These calculated values have been blurred a little, so none is exact

wurtzite GaN, Mn_Ga-Li_i pair by approximate HSE06 => binding energy associated with Mn_Ga(0) + Li_i(+1) → Mn_Ga–Li_i(+1) 0.26 eV
monoclinic Ga2O3, Sn on Ga's site next to a vacancy of O by approximate HSE06 (remark: Sn_Ga–v_O(+3) has rearranged away from the named sites) => binding energy when E_F lies at the host's own trapped hole's level -1.1 eV
polar orthorhombic HfO2, C_O-F_O complex by approximate HSE06 => energy lowering upon pairing, C_O(-2) + F_O(-1) → C_O–F_O(-3) 0.06 eV